Output of a DFT surrogate for known or invented materials (not simulated directly).

When Ca₃PdBi₃ (space group No. 12) is calculated with ML-r2SCAN+rVV10, the interband ε_2 at 0.5 eV is 24.3.
We ran ML-r²SCAN on Cu2NbAl (space group Fm-3m) and found that its interband ε_2 at 0.5 eV is 18.5.
We ran ML-r²SCAN on Hf2CrAg (space group P4/mmm) and found that its interband ε_2 at 0.5 eV is 40.4.
We ran ML-r²SCAN on Y4Mg4Ta3Zn5Au4 (space group P4/mmm) and found that its interband ε_2 at 0.5 eV is 71.
We ran ML-r²SCAN on LaTa₁₂Sn₆Pt₂Rh₁₄ (space group No. 25) and found that its interband ε_2 at 0.5 eV is 41.8.
When Sr₂Al₄BPt₄W (space group No. 51) is calculated with ML-r²SCAN, the interband ε_2 at 0.5 eV is 51.
When HfMgSnC (space group No. 164) is calculated with ML-r²SCAN, the interband ε_2 at 0.5 eV is 20.1.
We ran ML-r²SCAN on CaPd₂In₃ (space group No. 63) and found that its interband ε_2 at 0.5 eV is 62.
When Hf₃Ni₄Si₄ (space group No. 71) is calculated with ML-r²SCAN, the interband ε_2 at 0.5 eV is 46.
When InFePt₄Rh₄ (space group No. 156) is calculated with ML-r²SCAN, the interband ε_2 at 0.5 eV is 147.
When Mg₈Ag₂Ga (space group No. 12) is calculated with ML-r²SCAN, the interband ε_2 at 0.5 eV is 103.
We ran ML-r²SCAN on SrTi₃B₂ (space group No. 191) and found that its interband ε_2 at 0.5 eV is 41.0.